Al4Fe5Ga in P4/mmm by ML-r2SCAN → G-modulus 76 GPa
Ni2H5AgN2O5 in P21 by ML-r2SCAN+rVV10 → average electron effective mass 3.3 m_e
BaYFe$_{2}$CuO$_{7}$ in R3 by ML-r2SCAN+U → hole eff. mass 1.00 m_e
Lu$_{2}$Se$_{2}$S in R$\bar{3}$m by ML-r2SCAN+rVV10 → estimated bandgap energy 1.77 eV
Tl$_{2}$YScS$_{4}$ in P2/m, Ag$_{\mathrm{i}}$ defect by an ML model of the study of a defect (r2SCAN+rVV10, against HSE06's band edges) (remark: further charges may be stable) → energy of formation of the defect with the Fermi energy at the gap centre, in the growth limit that favours it 1.19 eV
BaNiF$_{6}$(11$\bar{2}$0) [R$\bar{3}$m] on top of NdN(100) [Fm$\bar{3}$m] by ML-r2SCAN+rVV10 with HSE06 band edges (remark: 4f levels left out) → valence band discontinuity ΔE$_{v}$ (positive if higher in the film) -3.20 eV
monolayer WS2 on RhTe2 by ML-r2SCAN+rVV10 → energy per unit area to separate the interface into unrelaxed slabs 0.30 J m-2
Y2ZrO5 in P-3 by ML-r2SCAN0 → static ε$_{r}$ 15.5
AgBi in Pnma, (010) surface plane by an ML model of the study of adsorption in HSE06 (starting from r2SCAN's structures) → hybrid-DFT (HSE06) adsorption energy for *H 0.38 eV
YGaPd$_{2}$ in P4/mmm by ML-r2SCAN → ΔH$_{f}$ -0.82 eV atom⁻¹
monolayer PdSe2 on RhTe2 by ML-r2SCAN+rVV10 with HSE06 band edges (remark: this method failed a lab check) → n-type barrier height 1.22 eV
Mg$_{2}$Zr$_{7}$Si$_{3}$S$_{14}$O$_{8}$ in I4/mmm by ML-r2SCAN+rVV10 → K$_{0}$ 113 GPa